compound	space group	functional	predicted absorption onset energy minus bandgap [eV]
ZnInB3O7	Cmme, no. 67	ML-r2SCAN+U shifted to the HSE06 gap	0.61